# Output of a DFT surrogate for possibly hypothetical materials (not first-principles results)

Q: What does ML-r²SCAN, quasi-harmonic to first order give for TiBeB in Imma?
A: The mean linear thermal expansion at 300 K by r2SCAN is 6.9 10⁻⁶/K.

Task: estimate the ML-r²SCAN, quasi-harmonic to first order result for La14Sc2Zn3Si2Rh6Au2 in P3.
Answer: mean linear thermal expansion at 300 K by r2SCAN 11.2 10⁻⁶/K

Task: estimate the ML-r²SCAN, quasi-harmonic to first order result for MnZn4 in I4/m.
Answer: mean linear thermal expansion at 300 K by r2SCAN 21.5 10⁻⁶/K

Task: estimate the ML-r²SCAN+rVV10, quasi-harmonic to first order result for ScSCl in P21/c.
Answer: mean linear thermal expansion at 300 K by r2SCAN 14.6 10⁻⁶/K

Task: estimate the ML-r²SCAN+rVV10 result for ScGa7Sb8 in F-43m.
Answer: mean linear thermal expansion at 300 K 5.9 ppm/K

Q: What does ML-DFT (r2SCAN) give for Mg2Be3Cu3Ni in P21?
A: The mean linear thermal expansion at 300 K is 14.4 ppm/K.

Task: estimate the ML-DFT (r2SCAN) result for RaMnAlO4 in P212121.
Answer: mean linear thermal expansion at 300 K 8.9 ppm/K

Task: estimate the ML-r²SCAN, quasi-harmonic to first order result for Y2Pd9In in P4/mmm.
Answer: mean linear thermal expansion at 300 K by r2SCAN 12.8 10⁻⁶/K

Task: estimate the ML-r²SCAN, quasi-harmonic to first order result for Mo2B2O9 in C2.
Answer: mean linear thermal expansion at 300 K by r2SCAN 13.7 10⁻⁶/K

Task: estimate the ML-r²SCAN, quasi-harmonic to first order result for HfGa2Si in P21/m.
Answer: mean linear thermal expansion at 300 K by r2SCAN 12.1 10⁻⁶/K

Task: estimate the ML-r²SCAN, quasi-harmonic to first order result for Co2PdS4 in Fd-3m.
Answer: mean linear thermal expansion at 300 K by r2SCAN 8.5 10⁻⁶/K

Q: What does ML-r²SCAN, quasi-harmonic to first order give for AlV6TcGe2 in R3m?
A: The mean linear thermal expansion at 300 K by r2SCAN is 7.9 10⁻⁶/K.